Surrogate-model predictions

* alpha-Al2O3 (R-3c), Re on Al's site next to Ti on Al's site: estimated DFT-HSE06 E_bind (positive = bound) for Re_Al (q = 0) + Ti_Al (q = -1) ⇌ (Re_Al-Ti_Al) (q = -1) 0.83 eV
* monoclinic HfO2 (P21/c), I on O's site next to La on Hf's site: ML-estimated DFT-HSE06 E_bind (positive = bound) for EF = Ev + Eg/2 0.78 eV
* 4H-SiC, gallium at the carbon position next to fluorine at the silicon position (Ga_C–F_Si): ML-estimated DFT-HSE06 E_bind (positive = bound) for EF = Ev + Eg/2 3.01 eV
* cubic In2O3, fluorine at an interstitial site next to silver at the indium position (F_i–Ag_In): ML-predicted DFT-HSE06 E_bind (positive = bound) for EF = Ev + Eg/2 0.48 eV
* diamond-cubic Ge (Fd-3m), Bi on Ge's site next to interstitial Co: ML-predicted DFT-HSE06 E_bind (positive = bound) for neutral pair from neutral constituents -0.09 eV
* monoclinic ZrO2, tantalum at the zirconium position next to indium at the zirconium position (Ta_Zr–In_Zr): ML-estimated DFT-HSE06 E_bind (positive = bound) for In_Zr (q = -1) + Ta_Zr (q = 0) ⇌ (In_Zr-Ta_Zr) (q = -1) 0.06 eV
* MgO, lanthanum at the magnesium position next to aluminum at the magnesium position (La_Mg–Al_Mg): ML-predicted DFT-HSE06 E_bind (positive = bound) for neutral pair from neutral constituents 0.16 eV
* AlN, bromine at the nitrogen position next to silver at the aluminum position (Br_N–Ag_Al): ML-estimated DFT-HSE06 E_bind (positive = bound) for Ag_Al (q = -1) + Br_N (q = +2) ⇌ (Ag_Al-Br_N) (q = +1) 1.86 eV
* HfZrO4 (Pc, #7), lithium at an interstitial site next to carbon at the oxygen position (Li_i–C_O), ordered arrangement of the alloy atoms: surrogate DFT-HSE06 E_bind (positive = bound) for C_O (q = -2) + Li_i (q = +1) ⇌ (C_O-Li_i) (q = -1) 0.64 eV
* monoclinic Ga2O3, yttrium at the gallium position next to lithium at the gallium position (Y_Ga–Li_Ga): ML-predicted DFT-HSE06 E_bind (positive = bound) for neutral pair from neutral constituents 0.57 eV
* GaN, sodium at the gallium position next to boron at the gallium position (Na_Ga–B_Ga): estimated DFT-HSE06 E_bind (positive = bound) for B_Ga (q = 0) + Na_Ga (q = -2) ⇌ (B_Ga-Na_Ga) (q = -2) 0.4 eV
* Si, lithium at an interstitial site next to a substitutional beryllium dopant (Li_i–Be_Si): estimated DFT-HSE06 E_bind (positive = bound) for neutral pair from neutral constituents 2.13 eV
* quartz (SiO2) (P3_221, #154), potassium at an interstitial site next to cadmium at the silicon position (K_i–Cd_Si): surrogate DFT-HSE06 E_bind (positive = bound) for neutral pair from neutral constituents 7.45 eV
* alpha-quartz GeO2 (P3_121, #152), vanadium at an interstitial site next to an oxygen vacancy: surrogate DFT-HSE06 E_bind (positive = bound) for V_O (q = 0) + vanadium_i (q = -1) ⇌ (V_O-vanadium_i) (q = -1) 0.92 eV
* C (Fd-3m, #227), substitutional tin dopant next to a substitutional chlorine dopant (Sn_C–Cl_C): estimated DFT-HSE06 E_bind (positive = bound) for Cl_C (q = -1) + Sn_C (q = 0) ⇌ (Cl_C-Sn_C) (q = -1) 2.49 eV
* molybdenite (MoS2) (P6_3/mmc, #194), potassium at the molybdenum position next to indium at the molybdenum position (K_Mo–In_Mo): ML-predicted DFT-HSE06 E_bind (positive = bound) for In_Mo (q = -2) + K_Mo (q = -1) ⇌ (In_Mo-K_Mo) (q = -3) 0.06 eV
* GaAs, lutetium at the gallium position next to carbon at the arsenic position (Lu_Ga–C_As): ML-DFT-HSE06 E_bind (positive = bound) for C_As (q = -1) + Lu_Ga (q = 0) ⇌ (C_As-Lu_Ga) (q = -1) 0.25 eV